This document contains no calculations or measurements, only machine-learned estimates of what each named method would give. Some random noise has been added.

Applied to Sb on the Ge sublattice in the interfacial region of Sn/Ge(111) (remark: an idealized interface), ML-estimated r2SCAN gives the best-site segregation energy as about -0.6 eV.
The ML-estimated r2SCAN+rVV10 prediction for the relaxed separation energy per unit area of Ti(0001) on AlF3(10-10) (rhombohedral trifluoride structure) with F at a coverage of 1/3 ML trapped beneath the film (remark: this method failed a lab check: a work of adhesion's change between two substrates) is 1.2 J/m².
Applied to the AgMg(110)/aluminium diboride-type ScB2(10-11) junction incorporating 0.33 ML of F (remark: not checked against measurements), ML-estimated r2SCAN gives the separation energy per unit area (after relaxation, impurity kept on the side that minimizes the energy) as 0.97 J/m².
Checked the ML-estimated r2SCAN segregation energy (best interface site versus semiconductor bulk, negative values favour pile-up) for C at an interstitial site where RuO2 meets Si(001) (remark: an idealized interface) and got -4.8 eV.
Q: What is the ML-estimated HSE06 attachment energy (one extra neutral interstitial joining a neutral cluster, positive if bound) for the complex formed when a single Pd interstitial joins the As4V cluster in germanium? A: 2.23 eV.
For Zn on the Si sublattice sitting between the amorphous Zr0.9Y0.1O1.95 film and the Si(001) surface (remark: an idealized interface; a learned potential made the glass), the ML-estimated r2SCAN segregation energy (final minus initial energy as the dopant leaves the semiconductor interior for the best interface site) is -0.1 eV.
